Output of a DFT surrogate for known or invented materials (not simulated directly).

According to ML-r2SCAN+rVV10, SnSe [R3m] has a vibrational free energy at 1000 K of -538 meV/atom.
At the ML-r2SCAN+rVV10 level, C6H8AgN3O2 [P2_1] shows a longitudinal elastic wave velocity (vl) of 3.61 km s⁻¹.
At the ML-DFT-r2SCAN level, Co2Pd9Rh [P4/mmm] shows a current spin polarization of 34 %.
According to ML-DFT-r2SCAN, Y2Pd4InB3 [P-4m2] has a reflectance at 450 nm of 40.8 %.
At the ML-DFT-r2SCAN level, HfMn2 [P63/mmc] shows a C_abs/V of a small sphere in water (700–1350 nm) of 3.93 μm²/μm³.
At the ML-DFT-r2SCAN level, SrZn11Mg [C2/m] shows a total solar absorptance of an opaque surface of 23.2 %.
According to ML-DFT-r2SCAN, Hf3Rh2PtGa3 [P-62m] has a reflectance at 633 nm of 50.2 %.
At the ML-r2SCAN+rVV10 level, ZnSc2GeSe6 [Fdd2] shows a predicted direct band gap of 1.49 eV.
According to ML-DFT-r2SCAN, MgP2 [P4_12_12] has a hole polaron binding energy of 24.1 meV.
According to ML-DFT-r2SCAN, TiRh6Al5 [Immm] (remark: probably metallic, and in good metals electrons carry most of the heat) has a κL,min of 1.28 W/mK.
According to ML-DFT-r2SCAN, ScCo5Si2 [Immm] has a λ × ρ0 of 16.5 ×10⁻¹⁶ Ω m².
At the ML-DFT-r2SCAN level, BaAuOF [Cmme] shows a Debye temperature from the mean phonon frequency of 373 K.